Estimates for ideal, clean interfaces

With surrogate r2SCAN+rVV10, we obtain for PbI2(0001) covered by Ag2F(01-11) (remark: this method failed a lab check: work of separation) an interface separation energy of 0.36 J m-2.
Calculations on I4/mmm MoSi2(101) on P4mm BaTiO3(100) with surrogate r2SCAN+rVV10 (remark: this method failed a lab check: work of separation) yield an interface separation energy of 1.94 J m-2.
With surrogate r2SCAN+rVV10, we obtain for Ca2Si(100) covered by Na(100) (remark: this method failed a lab check: work of separation) an interface separation energy of 0.65 J m-2.
Calculations on Fm-3m Co2MnSn(100) on I-42d CdSnAs2(100) with surrogate r2SCAN+rVV10 (remark: this method failed a lab check: work of separation) yield an interface separation energy of 2.65 J m-2.
Calculations on ZrW2(100) covered by LaH2(110) with surrogate r2SCAN+rVV10 yield an interface separation energy of 2.24 J m-2.
Calculations on the interface between Pt3Sn(111) and pseudobrookite-type Ta3N5(110) with surrogate r2SCAN+rVV10 (remark: this method failed its lab check) yield a work of interfacial separation per unit area of 1.57 J m-2.
With surrogate r2SCAN+rVV10, we obtain for Pm-3m TmTl(100) on Fd-3m Si(110) (remark: this method failed a lab check: work of separation) an interface separation energy of 3.12 J m-2.
With surrogate r2SCAN+rVV10, we obtain for BaS3(101) covered by PtIn2(111) (remark: this method failed a lab check: work of separation) an interface separation energy of 0.76 J m-2.
With surrogate r2SCAN+rVV10, we obtain for I4/mmm TiH2(101) on Fm-3m DyH2(111) an interface separation energy of 1.7 J m-2.
Calculations on VFeSb(100) covered by Ni3Si(100) with surrogate r2SCAN+rVV10 (remark: this method failed a lab check: work of separation) yield an interface separation energy of 3.96 J m-2.
Calculations on Ba2BiSbO6(01-12) covered by MgS(100) with surrogate r2SCAN+rVV10 yield an interface separation energy of 0.69 J m-2.
Calculations on Ti3InN(100) covered by TaO2(110) with surrogate r2SCAN+rVV10 yield an interface separation energy of 2.71 J m-2.
With surrogate r2SCAN+rVV10, we obtain for Fm-3m Au(111) on Fm-3m GeTe(111) (remark: this method failed a lab check: work of separation) an interface separation energy of 0.95 J m-2.
Calculations on the interface between Sn(100) and rock salt-type TiC(110) with surrogate r2SCAN+rVV10 (remark: this method has passed no lab check, and failed one on pairs that react) yield a work of interfacial separation per unit area of 2.51 J m-2.
With surrogate r2SCAN+rVV10, we obtain for ScSe(100) covered by TaNi3(010) an interface separation energy of 2.56 J m-2.
With surrogate r2SCAN+rVV10, we obtain for TiN(001) on Mo2C(110) (ζ-Fe2N structure) (remark: this method has passed no lab check, and failed one on pairs that react) a work of interfacial separation per unit area of 2.98 J m-2.
With surrogate r2SCAN+rVV10, we obtain for P213 RhSi(110) on Pnma SrNbO3(100) an interface separation energy of 2.33 J m-2.
With surrogate r2SCAN+rVV10, we obtain for GdNbO4(010) covered by HfSi2(001) (remark: this method failed a lab check: work of separation) an interface separation energy of 1.28 J m-2.
Calculations on P63/mmc Tb(10-11) on P6/mmm TaB2(0001) with surrogate r2SCAN+rVV10 yield an interface separation energy of 4.42 J m-2.
Calculations on P-6m2 TaN(10-10) on Immm K2PtS2(011) with surrogate r2SCAN+rVV10 (remark: this method failed a lab check: work of separation) yield an interface separation energy of 0.56 J m-2.
With surrogate r2SCAN+rVV10, we obtain for MgAl2O4(100) covered by SrHfO3(010) an interface separation energy of 2.41 J m-2.
With surrogate r2SCAN+rVV10, we obtain for Fm-3m Rb2O(111) on P4/nmm NdOBr(001) an interface separation energy of 0.25 J m-2.
Calculations on Au(110) covered by Ti3O(0001) with surrogate r2SCAN+rVV10 yield an interface separation energy of 4.12 J m-2.
With surrogate r2SCAN+rVV10, we obtain for CuAl2(211) covered by Nb3Sn(100) an interface separation energy of 3.49 J m-2.